Estimated by a model fitted to DFT

crystal & functional & remark & W$_{sep}$ [J/m^2] \\
\hline
1T'-MoTe$_2$(001) covered by antifluorite diiridium phosphide (110) & surrogate r2SCAN+rVV10 & - & 1.24 \\
tetragonal copper cadmium tin sulfide (001) covered by tetragonal Ba$_4$As$_2$O(001) & surrogate r2SCAN+rVV10 & - & 0.84 \\
rock-salt potassium hydride (100) covered by rock-salt potassium iodide (110) & surrogate r2SCAN+rVV10 & - & 0.2 \\
orthorhombic zinc silicon nitride (100) covered by orthorhombic scandium monosilicide (001) & surrogate r2SCAN+rVV10 & this method failed a lab check: work of separation & 2.64 \\
tetragonal tantalum dioxide (100) covered by hexagonal niobium disilicide (0001) & surrogate r2SCAN+rVV10 & - & 1.91 \\
cubic silicon(100) covered by hexagonal Ta$_2$AlC(0001) & surrogate r2SCAN+rVV10 & this method failed a lab check: work of separation & 3.97 \\
I-42m V3S(101) on I4/mcm W2B(211) & surrogate r2SCAN+rVV10 & - & 4.57 \\
orthorhombic Ca$_3$AsN(110) covered by antifluorite lithium oxide (111) & surrogate r2SCAN+rVV10 & - & 0.72 \\
Pm-3m TiRe(111) on Pm-3m YMg(110) & surrogate r2SCAN+rVV10 & - & 3.43 \\
rhombohedral diyttrium carbide (10-14) covered by monoclinic cobalt monogermanide (100) & surrogate r2SCAN+rVV10 & - & 3.25 \\
antifluorite sodium telluride (110) covered by tetragonal Hf$_3$Si$_2$(110) & surrogate r2SCAN+rVV10 & this method failed a lab check: work of separation & 1.23 \\
half-Heusler YNiSb(110) covered by orthorhombic SrNbO$_3$(100) & surrogate r2SCAN+rVV10 & this method failed a lab check: work of separation & 1.7 \\
cubic Co$_2$MnSi(110) covered by orthorhombic Ta$_5$B$_6$(010) & surrogate r2SCAN+rVV10 & - & 4.99 \\
cubic copper(I) bromide (110) covered by tetragonal niobium phosphide (001) & surrogate r2SCAN+rVV10 & this method failed a lab check: work of separation & 2.14 \\
cubic copper(I) iodide (110) covered by tetragonal lanthanum copper oxyselenide (102) & surrogate r2SCAN+rVV10 & - & 0.57 \\
β-In$_2$S$_3$(001) covered by orthorhombic antiperovskite Ba$_3$GeO(010) & surrogate r2SCAN+rVV10 & - & 1.11 \\